Estimates, from a fitted model

For each compound: ML-estimated band-gap energy [eV]; ML-estimated compression modulus [gigapascals]; ML-estimated volume per atom [Å³ per atom]; ML-estimated rigidity [GPa]
Te0.94Se0.06 0.38 20.3 33.4 15.5
K0.92Na0.08Br 7.1 15.6 35.3 7.8
TlBiO2 2.1 27.7 19.65 15.3
NiSnBi2Se5 0.53 42.0 25.1 18.9
MgIn4S7 2.3 70 22.2 25.7
Y4Tl3Hg3Te3S15 1.9 37.6 25.5 18.2
Mg2SiSe4 3.0 51 23.2 26.6
BaRb2Se11Ta2 1.6 18.6 30.1 10.4
YbZn4N2F5 3.4 112 12.23 46.6
Ni0.8Fe0.2O (#225) 3.4 186 9.39 82
Mg0.97Mn0.03H2 3.8 53 9.76 34.0
KB11H13Li0.3C2N0.7O 4.7 18.1 9.97 9.5
AgPPbS3 2.2 35.7 22.5 15.3
C0.98B0.02 4.5 388 6.11 414
MnBi2Cl2O11 2.9 47.7 14.15 21.1
CuFeBr3.6Cl0.4 1.6 17.6 27.0 8.7
OS 3.5 9.1 19.49 6.5
RbGdZnTe3 2.0 21.8 34.4 12.8
PdSeO 1.1 56 16.62 23.0
Ca2CdSbO6 3.9 142 12.73 64
CdV2Ta2O11 2.6 93 14.33 40.3
Rb2Ge(AsS3)2 2.2 17.7 27.0 10.1
Ge4P4Ru 1.5 105 17.85 71
Rb2SbAgCl6 2.7 24.8 30.0 8.5
K2CaZrSi2O7F2 6.2 75 14.31 43.0
Mn2FeF5.85H0.15 6.4 90 12.59 31.8
In32S21Cl6 1.7 35.0 24.8 16.9
InAs0.36Sb0.64 0.11 52 31.9 24.5
AgSb(YSe3)2 (R-3) 1.2 49.3 25.4 22.7
Mg0.6Mn0.4SiN2 4.0 178 10.95 99
CdI11Tm3 3.3 15.1 40.2 7.9
TaTl2CuSe4 1.7 23.6 27.1 9.8